These calculated values have been blurred a little, so none is exact

approximate HSE06 predicts that the nearest-neighbour pair of one Ca atom in place of a host Zr atom and the Ti-on-Zr substitution in monoclinic ZrO2 (remark: the host may rearrange around Ca_Zr–Ti_Zr(0); the host may rearrange around Ca_Zr(0)) has a neutral-state association energy of 0.61 eV.

approximate HSE06 gives N on O's site next to interstitial H in polar orthorhombic HfO2 a binding energy of the complex formed via N_O(-1) + H_i(+1) → N_O–H_i(0) of 0.82 eV.